Machine-learning estimates, not calculations

ML-HSE06 predicts that La_Hf–B_Hf in baddeleyite-type hafnia has a binding energy of the complex (EF at midgap, isolated defects minus complex) of 0.7 eV.

estimated HSE06 predicts that F_i–Se_Si in silicon-I has a binding energy of the complex (EF at midgap, isolated defects minus complex) of 1.16 eV.